These calculated values have been blurred a little, so none is exact

compound, symmetry, case, method, remark, result
fluorite CaF2, -, O on F's site next to a vacancy of Ca, approximate HSE06, O_F–v_Ca(+1) can rearrange into a lower defect; the host may rearrange around O_F–v_Ca(+1); O_F–v_Ca can rearrange into a lower defect; the host may rearrange around O_F(+1); the host may rearrange around v_Ca(0), stabilization energy of the pair in O_F(+1) + v_Ca(0) → O_F–v_Ca(+1) 3.45 eV
m-HfO2, -, In on Hf's site next to S on O's site, approximate HSE06, a level of In_Hf–S_O may be missing, binding energy (positive if they attract) (In_Hf(-1) + S_O(+2) → In_Hf–S_O(+1)) 1.15 eV
monoclinic ZrO2, P21/c, nearest-neighbour configuration of Ta occupying one Zr site and substitutional Si on the Zr site, approximate HSE06, -, transition level above valence band (+2/+1) 0.46 eV
diamond-cubic Ge, -, S-on-Ge substitution immediately neighbouring substitutional Sb on the Ge site, approximate HSE06, -, binding energy (Fermi level at mid-gap) 0.92 eV
α-Al2O3, -, Zr occupying one Al site next to the Ga-on-Al substitution, approximate HSE06, -, binding energy of the -1 complex 1.73 eV
wurtzite GaN, -, nearest-neighbour pair of one Mg atom in place of a host Ga atom and Li on the Ga sublattice, approximate HSE06, the host may rearrange around Li_Ga–Mg_Ga(+1), complex binding energy with E_F at the valence band's top 0.7 eV
zinc-blende ZnTe, -, -1 state of the Al_Zn-V_Zn pair, approximate r2SCAN, -, rate-limiting migration barrier (in all three dimensions) 1.15 eV
zinc-blende GaP, -, diffusing Sn interstitials in charge state 0, approximate HSE06, -, kinetic barrier to long-range diffusion (in all three dimensions) 1 eV